Surrogate-model predictions

Fm-3m TaC(100) on Fm-3m PtIn2(110) / ML-estimated r2SCAN+rVV10 / interfacial work of separation: 1.5 J m⁻²
Mo (110)/InTaO$_{4}$ ($\bar{1}$11) / ML-estimated r2SCAN+rVV10 (remark: this method failed a lab check: a work of adhesion's change between two substrates) / interfacial work of separation: 2 J m⁻²